Machine-learning estimates, not calculations

3C-silicon carbide, interstitial hydrogen atom paired with germanium incorporated on the silicon sublattice | surrogate HSE06 (remark: shallow levels aren't counted) | (-/+) defect level above the top of the valence band 1.85 eV
hafnium oxide (HfO₂) (Pca2₁, #29), interstitial fluorine atom paired with yttrium incorporated on the hafnium sublattice | ML-estimated HSE06 | pairing energy (isolated defects minus complex) for Y_Hf⁻ + Fᵢ⁺ → (Y_Hf–Fᵢ)⁰ 0.88 eV